Estimates for ideal, clean interfaces

ML-r2SCAN+rVV10 run on tetragonal Ti₅Te₄ (110) on a cubic NiMnSb (100) substrate finished: ideal work of separation = 1.6 J/m²
ML-r2SCAN+rVV10 run on cubic ruthenium aluminide (100) on a half-Heusler VFeSb (110) substrate (remark: this method failed a lab check: work of separation) finished: ideal work of separation = 4.5 J/m²
ML-r2SCAN+rVV10 run on tetragonal cadmium diarsenide (110) on a trigonal boron oxide (011̄1) substrate finished: ideal work of separation = 0.3 J/m²
ML-r2SCAN+rVV10 run on AgMg (110)/B-terminated dimolybdenum boride (001) (CuAl2 type) interface (remark: this method has passed no lab check, and failed one on pairs that react) finished: ideal work of separation = 2.7 J/m²
ML-r2SCAN+rVV10 run on cerium (001)/Hf-terminated strontium hafnate (101) (orthorhombic perovskite type) interface (remark: this method failed a lab check: a work of adhesion's change between two substrates) finished: ideal work of separation = 1.8 J/m²
ML-r2SCAN+rVV10 run on titanium (0001)/Ca-terminated calcium stannate (010) (orthorhombic perovskite type) interface (remark: this method failed a lab check: a work of adhesion's change between two substrates) finished: ideal work of separation = 2.1 J/m²
ML-r2SCAN+rVV10 run on B2 TiRe (100) on a hexagonal Pt₂Ge (101̄0) substrate finished: ideal work of separation = 4.8 J/m²
ML-r2SCAN+rVV10 run on cubic thorium mononitride (100) on a tetragonal magnesium hydride (100) substrate (remark: this method failed a lab check: work of separation) finished: ideal work of separation = 1.1 J/m²
ML-r2SCAN+rVV10 run on trigonal discandium carbide (0001) on a cubic titanium carbide (100) substrate finished: ideal work of separation = 3 J/m²
ML-r2SCAN+rVV10 run on rhombohedral bismuth (011̄5) on a fluorite-type praseodymium dihydride (111) substrate finished: ideal work of separation = 0.9 J/m²
ML-r2SCAN+rVV10 run on monoclinic indium germanate (111) on a zircon-type hafnium silicate (110) substrate finished: ideal work of separation = 1.6 J/m²
ML-r2SCAN+rVV10 run on Fm-3m NbN(100) on P63mc InN(10-10) (remark: this method failed a lab check: work of separation) finished: ideal work of separation = 1.8 J/m²
ML-r2SCAN+rVV10 run on orthorhombic LaRh (010) on a hexagonal nickel nitride (0001) substrate finished: ideal work of separation = 2.9 J/m²
ML-r2SCAN+rVV10 run on calcium (111)/dimolybdenum nitride (100) (anti-anatase type) interface (remark: this method has passed no lab check, and failed one on pairs that react) finished: ideal work of separation = 2.1 J/m²
ML-r2SCAN+rVV10 run on bcc lithium (100) on a tetragonal platinum(II) sulfide (101) substrate (remark: this method failed a lab check: work of separation) finished: ideal work of separation = 2.7 J/m²
ML-r2SCAN+rVV10 run on C15 MgCu₂ (110) on a C40 niobium digermanide (101̄0) substrate finished: ideal work of separation = 3.1 J/m²
ML-r2SCAN+rVV10 run on cubic Co₂MnGa (110) on a tetragonal copper indium diselenide (110) substrate (remark: this method failed a lab check: work of separation) finished: ideal work of separation = 1.8 J/m²
ML-r2SCAN+rVV10 run on rhombohedral RbYS₂ (112̄0) on a rhombohedral CaMgC₂O₆ (101̄4) substrate finished: ideal work of separation = 0.5 J/m²
ML-r2SCAN+rVV10 run on tetragonal tellurium dioxide (110) on a rhombohedral SmSI (0001) substrate finished: ideal work of separation = 0.2 J/m²
ML-r2SCAN+rVV10 run on Cu₃Au (111)/gallium nitride (112̄0) (wurtzite type) interface (remark: this method failed its lab check) finished: ideal work of separation = 1.6 J/m²
ML-r2SCAN+rVV10 run on cubic scandium arsenide (100) on a rhombohedral Ca₂PI (101̄4) substrate (remark: this method failed a lab check: work of separation) finished: ideal work of separation = 0.6 J/m²
ML-r2SCAN+rVV10 run on hafnium (0001)/O-terminated PtCoO₂ (011̄1) (delafossite type) interface (remark: this method has passed no lab check, and failed one on pairs that react) finished: ideal work of separation = 5.4 J/m²
ML-r2SCAN+rVV10 run on fcc copper (110) on a hexagonal magnesium diboride (101̄0) substrate finished: ideal work of separation = 4 J/m²
ML-r2SCAN+rVV10 run on hexagonal Ta₂GaC (0001) on a cubic TmAu (111) substrate finished: ideal work of separation = 3.3 J/m²
ML-r2SCAN+rVV10 run on tantalum nitride (101̄0) (P6̄m2) on an AlB2-type yttrium disilicide (112̄0) substrate finished: ideal work of separation = 1.5 J/m²
ML-r2SCAN+rVV10 run on hexagonal nickel antimonide (101̄1) on a B2 TiTc (111) substrate finished: ideal work of separation = 3.8 J/m²
ML-r2SCAN+rVV10 run on hexagonal chromium disilicide (101̄0) on an orthorhombic silicon disulfide (010) substrate finished: ideal work of separation = 1 J/m²
ML-r2SCAN+rVV10 run on hexagonal CaAgAs (101̄0) on a trigonal Mg₃Nb₆O₁₁ (112̄0) substrate finished: ideal work of separation = 1.6 J/m²
ML-r2SCAN+rVV10 run on titanium disilicide (010) (Fddd) on a delafossite PtCoO₂ (112̄0) substrate finished: ideal work of separation = 3.1 J/m²
ML-r2SCAN+rVV10 run on Ag(111) on B-ended MgB2(0001) (aluminium diboride structure) (remark: this method has passed no lab check, and failed one on pairs that react) finished: ideal work of separation = 2.7 J/m²
ML-r2SCAN+rVV10 run on cubic yttrium hexaboride (111) on a fcc silver (111) substrate finished: ideal work of separation = 1.6 J/m²
ML-r2SCAN+rVV10 run on cubic rubidium bromide (100) on a tin selenide (010) (Cmcm) substrate finished: ideal work of separation = 0.2 J/m²